ML estimates for possibly hypothetical materials (not simulated directly).

| crystal | method | remark | W_sep [J/m²] |
|---|---|---|---|
| AgMg(110)/CaCO₃(101̄4) interface | ML-r2SCAN+rVV10 | this method failed a lab check | 0.6 |
| Ce(001) on W-ended W2B(001) (CuAl2 structure) | ML-r2SCAN+rVV10 | this method failed a lab check | 3.6 |
| NiAl(110)/O-terminated PtCoO₂(0001) interface | ML-r2SCAN+rVV10 | this method failed a lab check | 3.3 |
| Ir(001) on Ti2N(101) (anti-rutile structure) | ML-r2SCAN+rVV10 | this method failed a lab check | 4.9 |
| Bi(0001)/Sr-terminated SrZrO₃(101) interface | ML-r2SCAN+rVV10 | this method failed a lab check | 0.4 |
| CuAu(101)/Hf-terminated SrHfO₃(101) interface | ML-r2SCAN+rVV10 | this method failed a lab check | 1.2 |
| Tl(0001)/PtSi(111) interface | ML-r2SCAN+rVV10 | this method failed a lab check | 1.4 |
| Ce(001)/WC-terminated W₂C(110) interface | ML-r2SCAN+rVV10 | this method failed a lab check | 4.0 |